Surrogate-model predictions

When the Na–B complex (Na_Y–B_Y) in bixbyite yttrium(III) oxide is calculated with ML-predicted HSE06, the binding energy (positive if they attract) (B_Y(+1) + Na_Y(-1) → B_Y–Na_Y(0)) is 1.32 eV.

We ran ML-estimated HSE06 on the Ba–As complex (Ba_Si–As_Si) in alpha-quartz silicon dioxide [No. 154] and found that its binding energy (positive if they attract) (As_Si(+1) + Ba_Si(+1) → As_Si–Ba_Si(+2)) is 0.41 eV.

We ran ML-estimated HSE06 on the vacancy–F complex (Va_In–F_P) in zinc blende indium(III) phosphide [No. 216] and found that its binding energy (positive if they attract) (Fermi level at mid-gap) is 2.6 eV.

We ran surrogate HSE06 on the Sn–Re complex (Sn_In–Re_In) in bixbyite indium sesquioxide and found that its binding energy (positive if they attract) (Re_In(+4) + Sn_In(+1) → Re_In–Sn_In(+5)) is -1.37 eV.

We ran estimated HSE06 on the La–Ca complex (La_Ga–Ca_Ga) in monoclinic gallia and found that its binding energy (positive if they attract) (between neutral defects) is 0.3 eV.

We ran surrogate HSE06 on the O–Al complex (O_La–Al_La) in hexagonal lanthanum(III) oxide [No. 164] and found that its binding energy (positive if they attract) (between neutral defects) is 0.58 eV.

We ran ML-estimated HSE06 on the Mg–B complex (Mg_Hf–B_Zr) in monoclinic HfZrO4 (hafnium zirconate) [No. 7] (ordered alloy) and found that its binding energy (positive if they attract) (B_Zr(-1) + Mg_Hf(-2) → B_Zr–Mg_Hf(-3)) is 0.06 eV.

We ran ML-HSE06 on the Pd–Ga complex (Pd_Si–Ga_Si) in diamond cubic elemental silicon and found that its binding energy (positive if they attract) (Fermi level at the valence band's top) is 1.2 eV.